compound  symmetry  system  functional  remark  result
Ca2MgGe3  Fmmm  Mg and Ge on each other's sites, charge: 0  ML-r²SCAN  -  antisite pair formation energy (nearby sites) 1.10 eV
AlSe2  Pnna  -  ML-r2SCAN and r2SCAN+rVV10  -  static dielectric constant 9.2
AlSb/Zn0.9375Cd0.0625Te on a (001) GaSb substrate  -  -  ML-HSE06+SOC  this method failed a lab check  conduction band offset of Zn0.9375Cd0.0625Te with respect to AlSb 0.00 eV
VNbCa2O6  P4/nnc  -  ML-r2SCAN+U  -  shear elastic modulus 93 GPa